# ML estimates for known or invented materials (not calculations)

formula & symmetry & system & method & remark & result \\
\hline
BiSb3S6 & R-3m & interstitial H & an ML model of the study of a defect (r2SCAN+rVV10, against HSE06's band edges) & further charges may be stable & formation energy of the defect with the Fermi level at mid-gap, under growth conditions that favour it 0.62 eV \\
CuBeGaSe$_3$ & Cm, no. 8 & Mg on the Cu site (MgCu), in the growth environment that most promotes this defect & ML-r2SCAN with HSE06 band edges & further charges may be stable & defect formation energy with E$_F$ halfway between the VBM and CBM 0.82 eV \\